These calculated values have been blurred a little, so none is exact

Calculations on Mg on Hf's site next to a vacancy of O in HfO2 (Pca21) with approximate DFT-HSE06 yield an ε(4-/2-) − E_v of 5.76 eV.
Calculations on the Si-Mg pair (Si_C–Mg_Si) in 4H-carborundum (P6_3mc, hexagonal) with approximate DFT-HSE06 yield an ε(2-/-) − E_v of 2.82 eV.